Surrogate-model predictions for possibly hypothetical materials (not first-principles results).

ML-HSE06 with spin-orbit coupling run on Rb8Al8O15(O2) in P32 finished: estimated band gap = 4.6 eV
ML-DFT (r2SCAN) run on hexagonal Ba7H12Br2 in #174 finished: effective mass of holes = 4 m0